Source of all values: a machine-learned model estimating the named method's output, not calculations or measurements. Some random noise has been added.

Result for the nearest-neighbour pair of one Sn atom in place of a host Si atom and a single Fe interstitial in silicon, ML-HSE06 level, neutral complex binding energy: 0.1 eV.
When NbO (relaxed from COD 1010410) on Si(111) with one N atom in place of a host Si atom at the interface (remark: an idealized interface) is treated with ML-r2SCAN, the bulk-to-interface transfer energy (dopant energy at the best interface site minus that in the semiconductor) is -2.6 eV.
ML-r2SCAN+rVV10 relaxed work of separation for Cr(110) on Pd2Si(10-11) (Fe2P structure) with 9.4 N atoms per square nanometre trapped beneath the film (remark: this method has passed no lab check, and failed one on pairs that react): 1.66 J/m².
According to ML-HSE06, the defect binding energy (pair and separate parts all uncharged, positive means bound) for the N interstitial directly beside Zn substituting for Si in SiGe, ordered as zinc blende (the real alloy is random) equals 0.80 eV.
We consider substitutional Cu with Co occupying one Ge site as its nearest neighbour in germanium, for which the ML-HSE06 pairing energy (isolated neutral defects minus neutral pair, positive if bound) is 0.5 eV.
